amorphous silicon zirconium boron oxide (Si0.69Zr0.25B0.06O1.97)
functional: ML-r2SCAN with HSE06's shift
remark: a learned potential made the glass; this method failed a lab check
estimated optical band gap E_g from the Tauc plot: 5.94 eV

interface between NiPd and a-ZrO2
functional: ML-r2SCAN meta-GGA
remark: a learned potential made the glass
unrelaxed W_ad: 1.51 J/m2